Estimates, from a fitted model

# ML-estimated Young modulus [GPa]; ML-estimated Debye temperature [K]; ML-estimated highest phonon frequency [cm⁻¹]; ML-estimated atomic volume Ω [Å³]; ML-estimated formation enthalpy [eV/at.]
Te2H27C9N7 (P-1) = 17.0 276 3271 10.2 -0.07
CrCPd = 205 384 788 11.2 0.00
cubic Ti₃Hf₂Li₃N₂ (#225) = 178 405 667 14.2 -0.81
Nb₂SnO = 151 292 492 16.0 -1.15
GaGeV = 177 402 292 15.0 -0.26
monoclinic Cs₂P₃H₂₇N₈ (#11) = 16.1 249 3303 11.6 -0.31
Zr₀.₆Ce₀.₄O₂ = 210 491 675 12.7 -3.75
TiC₀.₄₈₀₅N₀.₄₈₀₅ = 490 943 649 9.9 -1.46